Surrogate-model predictions

hafnium oxide in Pca21, No. 29, pair made of Cu in an interstitial position and substitutional N on the O site by ML-predicted HSE06 (remark: shallow levels aren't counted) → (3+/2+) level's depth below the conduction band minimum 4.73 eV
rhombohedral lanthanum aluminate, pair made of substitutional Ca on the Al site and substitutional B on the La site by ML-predicted HSE06 (remark: shallow levels aren't counted) → (0/-) level's depth below the conduction band minimum 4.3 eV
hexagonal lanthanum oxide, pair made of substitutional W on the La site and substitutional Cl on the O site by estimated HSE06 (remark: shallow levels aren't counted) → (2-/3-) level's depth below the conduction band minimum 0.43 eV
2H-molybdenum disulfide in P63/mmc, No. 194, pair made of substitutional Ta on the Mo site and substitutional Sn on the Mo site by surrogate HSE06 (remark: shallow levels aren't counted) → (-/2-) level's depth below the conduction band minimum 0.83 eV
4H-SiC in P63mc, Si on C's site next to a vacancy of C by ML-estimated HSE06 (remark: shallow levels aren't counted) → (-/2-) level's depth below the conduction band minimum 0.4 eV
wurtzite AlN in P63mc, Fe on Al's site next to Fe on Al's site by ML-HSE06 (remark: shallow levels aren't counted) → (+/0) level's depth below the conduction band minimum 5.27 eV
monoclinic gallium oxide, pair made of N in an interstitial position and F in an interstitial position by ML-HSE06 (remark: shallow levels aren't counted) → (2+/+) level's depth below the conduction band minimum 3.51 eV
2H-tungsten disulfide in P63/mmc, No. 194, pair made of Cl in an interstitial position and substitutional Li on the W site by ML-estimated HSE06 (remark: shallow levels aren't counted) → (-/2-) level's depth below the conduction band minimum 0.63 eV
monoclinic zirconia, pair made of substitutional Sn on the Zr site and substitutional Mg on the Zr site by ML-predicted HSE06 (remark: shallow levels aren't counted) → (+/0) level's depth below the conduction band minimum 4.54 eV
θ-alumina, pair made of substitutional La on the Al site and substitutional Ga on the Al site by ML-HSE06 (remark: shallow levels aren't counted) → (2+/+) level's depth below the conduction band minimum 6.4 eV
cubic diamond (carbon), pair made of substitutional W and substitutional Mg by estimated HSE06 (remark: shallow levels aren't counted) → (2+/+) level's depth below the conduction band minimum 4.23 eV
bixbyite indium oxide in Ia-3, No. 206, pair made of Na in an interstitial position and substitutional S on the O site by ML-predicted HSE06 (remark: shallow levels aren't counted) → (5+/3+) level's depth below the conduction band minimum 2.09 eV
wurtzite ZnO in P63mc, Si on Zn's site next to interstitial Cr by surrogate HSE06 (remark: shallow levels aren't counted) → (3+/2+) level's depth below the conduction band minimum 1.22 eV
alpha-quartz silica in P3221, No. 154, pair made of substitutional Br on the O site and substitutional Be on the Si site by estimated HSE06 (remark: shallow levels aren't counted) → (2+/+) level's depth below the conduction band minimum 7.7 eV
diamond cubic silicon in Fd-3m, No. 227, pair made of Cr in an interstitial position and substitutional Pd by estimated HSE06 (remark: shallow levels aren't counted) → (+/0) level's depth below the conduction band minimum 0.78 eV
zircon-type ZrSiO4, pair made of substitutional Ti on the Si site and substitutional Li on the Zr site by ML-HSE06 (remark: shallow levels aren't counted) → (2+/+) level's depth below the conduction band minimum 6.36 eV
argutite (germanium dioxide), pair made of substitutional Zn on the Ge site and substitutional Ga on the Ge site by ML-predicted HSE06 (remark: shallow levels aren't counted) → (2-/3-) level's depth below the conduction band minimum 1.94 eV
α-beryllium oxide, pair made of N in an interstitial position and an O-site vacancy by surrogate HSE06 (remark: shallow levels aren't counted) → (2-/3-) level's depth below the conduction band minimum 1.88 eV
HZO in Pc, No. 7, pair made of N in an interstitial position and substitutional W on the Zr site, an ordered alloy by surrogate HSE06 (remark: shallow levels aren't counted) → (+/0) level's depth below the conduction band minimum 2.12 eV